V in Pd at 650 K
functional: ML-r²SCAN
free energy change per solute atom on segregation from the bulk to grain boundaries: -0.08 eV

non-crystalline TeSrOx (Te:Sr = 64:36)
functional: ML-r²SCAN
remark: a learned potential made the glass
formation energy: -1.97 eV atom⁻¹

CaAs₂Se₄ [P4₃2₁2, no. 96]
functional: ML-HSE
estimated band gap: 1.75 eV

non-crystalline SiLaAlPOx (Si:La:Al:P = 60:18:17:5)
functional: ML-r2SCAN+rVV10
remark: a learned potential made the glass
mass density: 3.22 g/cm³

HfAsSe [Immm, no. 71], neutral Se vacancy (VSe), selenium chemical potential at its upper limit
functional: ML-r2SCAN+rVV10
E_f: 3.26 eV

AgMg (110) on W-terminated WC (0001)
functional: ML-r2SCAN+rVV10
remark: this method failed a lab check
work of separation: 2.97 J m-2

Ac₂SrO₄ [Fd3̄m, no. 227]
functional: ML-r2SCAN, quasi-harmonic to first order
mean linear thermal expansion coefficient at room temperature from r2SCAN: 6.4 ppm/K

Cu₃Au (111) on PtSi (111)
functional: ML-r2SCAN+rVV10
remark: this method failed a lab check
work of separation: 2.63 J m-2

Cs3Cr2Cl9 [P63/mmc]
functional: ML-r2SCAN+U+rVV10 and HSE06
static dielectric constant ε_0: 5.15

Ba(110) on V-ended SrVO3(001) (cubic perovskite structure)
functional: ML-r2SCAN+rVV10
remark: this method failed a lab check
work of separation: 2.52 J m-2

CdAg₂SiSe₂S₂(110) surface [C2, no. 5]
functional: ML-r²SCAN
ionization energy: 5.64 eV

YPd₃/Si (110) stack, with interfacial As
functional: ML-r2SCAN with HSE06 band edges
remark: this method failed a lab check
n-SBH: 0.45 eV

amorphous Zn44Mg37Sn10Ni9 oxide
functional: ML-r2SCAN+rVV10
remark: a learned potential made the glass
elastic modulus: 111 GPa

Mg2ZrSn7 [Pm-3m]
functional: ML-r²SCAN
K_0: 57 GPa

amorphous Hf0.8Si0.2O1.45N0.36 on InAs
functional: ML-r2SCAN with hybrid band edges
remark: a learned potential made the glass; this method failed a lab check
conduction band offset E_c(Hf₀.₈Si₀.₂O₁.₄₅N₀.₃₆) − E_c(InAs): 3.19 eV

Sr2Rh3Sn [R-3m], (11-20) surface
functional: an ML model of the study of adsorption in HSE06 (starting from r2SCAN's structures)
HSE06 adsorption energy of C: 1.70 eV